Estimates, from a fitted model

For each compound: ML-estimated formation enthalpy [eV/atom]; ML-estimated thermal conductivity [W/(m K)]; ML-estimated volume per atom [Å^3]
F2 Fe2 O4 Ti1, -2.5, 4.63, 11.5
Hf1 Mn1 Te4, -0.64, 1.31, 28
Co1 Nb3 Pt2 Zr2, -0.57, 6.6, 17.3
Mg2 Rh1, -0.40, 58, 17.1
Eu5Fe3O12, -2.8, 4.62, 13.0
K2MgC3Br16, -0.62, 0.59, 32
Nd2 O4 Sr1, -3.5, 1.92, 15.9
FeN0.728C0.182, -0.18, 9.9, 9.2
Nb14BiRh2, -0.17, 12.8, 17.7
La2 Mg1, -0.10, 8.5, 34
CaTm2O4 (Pnma), -3.8, 2.41, 13.5
Br8 Cu1 Rb2 Ti3 (C2/c), -1.5, 0.68, 28
Se$_{0.91}$Te$_{0.09}$, 0.01, 0.99, 27
Ba1 Na2 O2, -2.1, 3.49, 17.1
InH3, 0.33, 4.84, 14.1
In3 Pd1, -0.38, 28.5, 22
H4 In1 N1 O8 Se2, -1.0, 1.25, 11.9
Ag6 Gd2 O16 S3 Sr1, -1.8, 0.91, 13.8
Ca1 N4 Ta2, -1.3, 5.6, 11.7
CaCeO3, -3.6, 4.51, 14.6
Na2 O7 Se1 Tl2, -1.2, 1.81, 14.1
Br12 Cl6 K7 Si2 Sm1, -1.8, 0.382, 32
Al1 O11 Pb2 Tb2 V1, -2.5, 1.57, 12.9
C2RhSn, 0.30, 25.9, 14.1